Task: estimate the ML-r²SCAN+rVV10 result for the (001) facet of Sr₃La₃SbN₃ [P2₁/c].
Answer: surface energy 0.6 J/m²

Task: estimate the ML-RPBE result for the (112̄0) facet of CsIr₆Te₇ [R3̄].
Answer: surface energy 0.2 J/m²

Q: What does ML-r2SCAN give for the (10-10) surface of Gd2Ru3Mn [P63/mmc]?
A: The surface energy is 1.7 J/m².

Task: estimate the ML-r2SCAN result for the (103) surface of Ce3Ni4S4 [Immm].
Answer: surface energy 0.8 J/m²

Task: estimate the ML-r²SCAN+rVV10 result for the (110) facet of Mg₃NiS₄ [Pm3̄m].
Answer: surface energy 0.9 J/m²

Task: estimate the ML-r2SCAN result for the (130) facet of Rb₂AsSb₂ [C2/m].
Answer: surface energy 0.2 J/m²

Task: estimate the ML-r2SCAN result for the (110) facet of YP₃O₉ [Cc].
Answer: surface energy 0.9 J/m²

Task: estimate the ML-r2SCAN result for the (110) facet of Y₂Mn₃Zn₅ [Cmc2₁].
Answer: surface energy 1.4 J/m²

Q: What does ML-r2SCAN give for the (001) surface of Sn15PtS32 [I4]?
A: The surface energy is 0.4 J/m².

Q: What does ML-r²SCAN+rVV10 give for the (011̄3) facet of Hf₂Nb₃Mo₄ [P3̄m1]?
A: The surface energy is 2.8 J/m².

Task: estimate the ML-r²SCAN+rVV10 result for the (10-17) surface of Li4MgSi2 [R-3m].
Answer: surface energy 0.7 J/m²

Q: What does ML-PBEsol give for the (001) surface of Ac2MnN4 [P21/m]?
A: The surface energy is 0.9 J/m².